Machine-learning estimates, not calculations

Crystal  Symmetry  Case  Method  Remark  Result
cubic gallium arsenide  -  Li_Ga–Nb_Ga pair  estimated DFT-HSE06  shallow levels aren't counted  (2-/1-) double acceptor level below the conduction band 0.05 eV
wurtzite zinc oxide  P6₃mc  C_Zn–Niᵢ pair  ML-estimated DFT-HSE06  shallow levels aren't counted  (1+/2+) double donor level below the conduction band 0.62 eV
4H-silicon carbide  -  Ag_Si–Sc_Si pair  ML-estimated DFT-HSE06  shallow levels aren't counted  (4-/3-) transition level below the conduction band 0.22 eV
wurtzite AlN  P63mc  P on N's site next to Ti on Al's site  ML-estimated DFT-HSE06  shallow levels aren't counted  (1-/0) acceptor level below the conduction band 0.81 eV
bixbyite indium oxide  Ia-3  Hf_In–Sr_In pair  ML-estimated DFT-HSE06  shallow levels aren't counted  (0/1+) donor level below the conduction band 2.26 eV
quartz (silica)  P3₂21  N_O–V_Si pair  ML-estimated DFT-HSE06  shallow levels aren't counted  (3-/1-) transition level below the conduction band 2.39 eV
zinc-blende ZnS  F-43m  interstitial Be next to interstitial Li  ML-estimated DFT-HSE06  shallow levels aren't counted  (1+/3+) transition level below the conduction band 1.58 eV
zinc-blende SiGe  -  S_Si–Oᵢ pair, an ordered alloy  ML-DFT-HSE06  shallow levels aren't counted  (1+/2+) double donor level below the conduction band 0.69 eV
alpha-alumina  R-3c  B_Al–Fᵢ pair  ML-DFT-HSE06  shallow levels aren't counted  (1-/0) acceptor level below the conduction band 5.92 eV
alpha-quartz GeO2  P3121  Si on O's site next to Ti on Ge's site  estimated DFT-HSE06  shallow levels aren't counted  (2+/4+) transition level below the conduction band 3.92 eV
zircon-type hafnium silicate  -  Se_O–V_O pair  estimated DFT-HSE06  shallow levels aren't counted  (2-/0) transition level below the conduction band 1.17 eV
rutile titanium dioxide  -  F_O–O_Ti pair  ML-DFT-HSE06  shallow levels aren't counted  (1+/2+) double donor level below the conduction band 2.27 eV